Calculated results with some random noise added

HfZrO4 (Pc), (Al_Hf + N_O) complex, chemically ordered alloy
functional: approximate HSE06 hybrid DFT
association energy (energy released on pairing) for Al_Hf^{-} + N_O^{-} ⇌ (Al_Hf–N_O)^{2-}: -0.6 eV